Output of a DFT surrogate for real and hypothetical materials (not first-principles results)

With ML-r2SCAN, we obtain for an Ag$_2$PtO$_3$(010) slab (C2/c) a γ$_{surf}$ of 1.01 J m-2.

With ML-r2SCAN, we obtain for a W$_2$HfO$_8$(100) slab (Fd$\bar{3}$m) an ionisation energy of 8.51 eV.

Calculations on S on Se's site in Mg3TeSe2 (Cc) with ML-HSE06 (remark: further charges may be stable) yield an E(0/+1) - E$_{VBM}$ of 0.04 eV.

Calculations on Pt (111) bonded to TeO$_2$ (101) with ML-r2SCAN+rVV10 with HSE06 band edges yield an n-type SBH of 2.10 eV.

Calculations on amorphous SiO2/HfO2 with an oxide layer of 75% Ca and 25% In with ML-r2SCAN (remark: a learned potential made the glass; this method failed a lab check; the HfO2 is largely crystalline) yield a ΔV$_T$ of -0.733 V.

With ML-r2SCAN, we obtain for Ca$_2$Ga$_2$Se$_2$S$_3$ (Pbca) a predicted bandgap of 2.63 eV.

Calculations on non-crystalline Nb$_{0.39}$Zr$_{0.37}$Al$_{0.24}$O$_x$ with ML-r2SCAN+rVV10 (remark: a learned potential made the glass) yield a modulus of elasticity in tension of 112 GPa.

Calculations on Pt2ZnIn2 (Immm) with ML-r2SCAN yield a shear modulus of 42.8 GPa.